Wherever a method is named below, the value is a machine-learned estimate of what it would give, not a calculation or measurement. Some random noise has been added.

ML-HSE06 neutral-pair binding energy (positive when the pair is more stable than its separate neutral parts) for one H atom in an interstitial position and interstitial vanadium on neighbouring sites in ZnO (P63mc): about 1.5 eV.
With ML-r2SCAN, the best-site segregation energy for one C atom in place of a host Si atom at the boundary between Si(110) and a film of TaC (rock salt) (remark: an idealized interface) is about -2.2 eV.
For the separation energy per unit area (after relaxation, impurity kept on the side that minimizes the energy) of Bi(0001)/A-type sesquioxide-type La2O3(0001) with 3.3e14 atoms/cm² of N between film and substrate (remark: not checked against measurements), ML-r2SCAN yields 0.0 J/m2.
Applied to a defect pair in zinc-blende ZnS with an empty Zn lattice site next to N substituting for S, ML-HSE06 gives the defect binding energy (pair and separate parts all uncharged, positive means bound) as about -0.2 eV.
With the ML-r2SCAN+rVV10 functional, the relaxed interfacial work of separation for the Bi(0001)-on-zircon-type YVO4(100) interface carrying 4.5e14 atoms/cm² of Cr (remark: this method failed a lab check: a work of adhesion's change between two substrates) works out to 0.5 J/m².
ML-HSE06 | Y occupying one Si site in the first coordination shell of the Fe-on-Ge substitution in SiGe, ordered as zinc blende (the real alloy is random) | pair binding strength (energy by which the neutral pair lies below its separate neutral constituents) | 1.83 eV
For the segregation energy (minimum dopant energy over interface sites minus its energy within the semiconductor) for the Mo_i defect at the Mn5Ge3/SiGe(110) interface (remark: an idealized interface), the ML-r2SCAN value is about -2.45 eV.
With exchange and correlation described by ML-r2SCAN+rVV10, the film-substrate work of separation (including relaxation, with the impurity remaining on the surface where it is more stable) for the interface between Re(0001) and NbN(001) (rock salt structure) containing 5.2e14 O atoms per square centimetre (remark: this method has passed no lab check, and failed one on pairs that react) is 1.8 J/m².
With the ML-r2SCAN functional, the interface segregation energy (referenced to the dopant inside the semiconductor, negative if the best interface site attracts it) for one Al atom in place of a host Si atom at the buried interface of NbNi3-covered Si(001) (remark: an idealized interface) works out to -1.3 eV.
For Sc(0001) on Ta-ended CuAl2-type Ta2B(001) with 1/2 ML of C between them (remark: this method has passed no lab check, and failed one on pairs that react), we find the ML-r2SCAN+rVV10 relaxed film-substrate work of separation to be 3.45 J/m2.
With the ML-r2SCAN functional, the relaxed work of separation for an overlayer of In(101) on TaN(110) (rock salt structure) with 7.3e14 B atoms per square centimetre at the buried interface (remark: not checked against measurements) works out to 1.27 J/m2.
Based on ML-r2SCAN, the relaxed work of separation (cost per unit area of detaching the film, with the impurity on the more favourable face) for an interface holding 0.28 ML of N between TiN(001) and WC-ended ζ-Fe2N-type W2C(110) (remark: not checked against measurements) is estimated at 0.9 J/m2.
